compound & space group & method & hole mass [mₑ] \\
\hline
C$_{19}$H$_{15}$N$_2$P & P$\bar{1}$, No. 2 & ML-DFT (r2SCAN) & 10.8 \\
CaNd2Ga2O7 & Cc & ML-DFT (r2SCAN) & 2.23 \\
TlIBr4 & C2/c & ML-r2SCAN+rVV10 & 2.64 \\
calcium cerium zirconium nitride Ca$_3$Ce$_2$ZrN$_6$ & C2/m, No. 12 & ML-DFT (r2SCAN) & 1.29 \\
TlPaSe$_2$S & P4/mmm, No. 123 & ML-r2SCAN+rVV10 & 0.45 \\
InGeF$_7$ & P2$_1$, No. 4 & ML-DFT (r2SCAN) & 11.8 \\
Sn3S2Cl2 & C2/m & ML-r2SCAN+rVV10 & 0.48 \\
C$_{36}$H$_{28}$N$_2$NiO$_2$ & P$\bar{1}$, No. 2 & ML-r2SCAN+rVV10 & 12.3 \\